Estimated by a model fitted to DFT

When NbC (100) [Fm-3m] on Sr4As2O (001) [I4/mmm] is calculated with ML-estimated r2SCAN+rVV10 (remark: this method failed a lab check: work of separation), the work of separation is 0.75 J/m². When TiGa3 (001) [I4/mmm] on NiSi (011) [Pnma] is calculated with ML-estimated r2SCAN+rVV10, the work of separation is 3.03 J/m². We ran ML-estimated r2SCAN+rVV10 on TaAs2 (20-1) [C2/m] on TiS2 (0001) [P-3m1] (remark: this method failed a lab check: work of separation) and found that its work of separation is 0.51 J/m². We ran ML-estimated r2SCAN+rVV10 on TiB2 (10-12) [P6/mmm] on SmRh (100) [Pm-3m] and found that its work of separation is 4.26 J/m². When I41/amd WB(001) on I4/mmm K2HgO2(001) is calculated with ML-estimated r2SCAN+rVV10 (remark: this method failed a lab check: work of separation), the work of separation is 0.54 J/m². We ran ML-estimated r2SCAN+rVV10 on the Pt3Sn (111)–W2B (101) interface (remark: this method has passed no lab check, and failed one on pairs that react) and found that its work of separation is 4.18 J/m². When InNbO4 (010) [P2/c] on C (100) [Fd-3m] is calculated with ML-estimated r2SCAN+rVV10, the work of separation is 2.44 J/m². When Zr2Se (010) [Pnnm] on Bi2GeTe4 (0001) [R-3m] is calculated with ML-estimated r2SCAN+rVV10 (remark: this method failed a lab check: work of separation), the work of separation is 1.74 J/m². When P63/mmc RhTe(10-10) on Pnma SrHfO3(001) is calculated with ML-estimated r2SCAN+rVV10 (remark: this method failed a lab check: work of separation), the work of separation is 0.64 J/m². We ran ML-estimated r2SCAN+rVV10 on R-3m PtCoO2(01-12) on Cmce CoGe2(110) and found that its work of separation is 2.25 J/m². When BaF2 (110) [Fm-3m] on PbS (110) [Fm-3m] is calculated with ML-estimated r2SCAN+rVV10, the work of separation is 0.53 J/m². When TaTe2 (20-1) [C2/m] on Ge4As2Te7 (0001) [R-3m] is calculated with ML-estimated r2SCAN+rVV10 (remark: this method failed a lab check: work of separation), the work of separation is 0.3 J/m². We ran ML-estimated r2SCAN+rVV10 on SrMg (100) [Pm-3m] on Li (111) [Im-3m] and found that its work of separation is 1.23 J/m². We ran ML-estimated r2SCAN+rVV10 on Pm-3m HfRu(110) on I41/amd Mo2N(001) and found that its work of separation is 3.92 J/m². When Th (111) [Fm-3m] on ZrIr3 (111) [Pm-3m] is calculated with ML-estimated r2SCAN+rVV10, the work of separation is 4.06 J/m². When Ti2AlN (0001) [P6_3/mmc] on NaHoS2 (0001) [R-3m] is calculated with ML-estimated r2SCAN+rVV10 (remark: this method failed a lab check: work of separation), the work of separation is 1.46 J/m². We ran ML-estimated r2SCAN+rVV10 on WSi2 (001) [I4/mmm] on PtCoO2 (01-12) [R-3m] and found that its work of separation is 3.01 J/m². When Fm-3m Cu(100) on P-6m2 ZrTe(10-11) is calculated with ML-estimated r2SCAN+rVV10, the work of separation is 2.48 J/m². When Fm-3m Ir(100) on P63mc CdSe(10-10) is calculated with ML-estimated r2SCAN+rVV10 (remark: this method failed a lab check: work of separation), the work of separation is 1.98 J/m². We ran ML-estimated r2SCAN+rVV10 on Re (10-10) [P6_3/mmc] on LaSb (100) [Fm-3m] and found that its work of separation is 2.62 J/m². We ran ML-estimated r2SCAN+rVV10 on P63/mmc Cr2AlC(10-10) on Fm-3m Au(110) and found that its work of separation is 2.23 J/m². We ran ML-estimated r2SCAN+rVV10 on Ba2In2O5 (100) [Ima2] on SiSe2 (110) [Ibam] and found that its work of separation is 0.52 J/m². We ran ML-estimated r2SCAN+rVV10 on P63/mmc Ti2InN(0001) on I4/m Nb4N5(100) and found that its work of separation is 4.25 J/m². We ran ML-estimated r2SCAN+rVV10 on W (110) [Im-3m] on K2SO4 (001) [Pnma] (remark: this method failed a lab check: work of separation) and found that its work of separation is 0.44 J/m².